Estimated by a model fitted to DFT

Q: What does ML-predicted HSE06 give for Lu at a site normally held by Hf and the Hf-on-O substitution on neighbouring sites in monoclinic HfO2 [P21/c] (remark: shallow levels aren't counted)?
A: The -2/-3 level relative to the VBM is 5.5 eV.